All values below are estimates from a machine-learned model of what the named method would give, not calculations or measurements. Some random noise has been added.

Result for a dopant-vacancy complex of composition N2Be2V in silicon (remark: all defects neutral), ML-HSE06 level, total vacancy-dopant binding energy: about 8.0 eV.
If ML-HSE06 is used for the 1NN complex of the Ag_Si substitutional defect with Ge on a host lattice site in silicon, the resulting defect binding energy (pair and separate parts all uncharged, positive means bound) is -0.2 eV.
The complex binding energy (sum of the two neutral formation energies minus that of the neutral pair) obtained with ML-HSE06 for a defect pair in Si (Fd-3m) with Ru on the Si sublattice next to an extra Co atom between lattice sites is 1.61 eV.
For a system consisting of an interstitial N atom bound to a vacancy decorated with four Se on adjacent substitutional sites in Si, the ML-HSE06 trap binding energy (last interstitial only, all species neutral, positive if trapped) is 0.41 eV.
We report the ML-HSE06 binding energy (energy released when two neutral defects form a neutral pair) for the nearest-neighbour pair of Cu at a site normally held by Ge and the La-on-Ge substitution in SiGe, ordered as zinc blende (the real alloy is random) as 1.3 eV.
Method: ML-HSE06; property: neutral complex binding energy; structure: silicon containing one Hf atom in place of a host Si atom and substitutional B as nearest neighbours; value: 1.2 eV.
Here the interstitial trapping energy (energy before capture minus energy after, neutral charge states throughout) for the defect in Si made by adding the Fe interstitial to a vacant site bordered by two Al in substitutional positions is given by ML-HSE06 as 2.5 eV.
For an extra Ti atom between lattice sites held at a dopant-vacancy complex of composition NV in Ge, ML-HSE06 gives the trap binding energy (last interstitial only, all species neutral, positive if trapped) as 4.63 eV.
Here the binding energy of the added interstitial for a cluster of one Sn substituted next to a vacancy in Si (Fd-3m) with an interstitial Na atom attached (remark: all defects neutral) is given by ML-HSE06 as 1.63 eV.
Density functional theory with ML-HSE06 puts the binding energy for the Ni_Si substitutional defect directly beside B at a site normally held by Si in SiGe, ordered as zinc blende (the real alloy is random) (remark: all defects neutral) at 0.16 eV.
The ML-HSE06 result for the binding energy (cost of moving the two defects far apart, all species neutral) of the first-neighbour pair formed by one La atom in place of a host Si atom and substitutional S in Si (Fd-3m) is 2.6 eV.
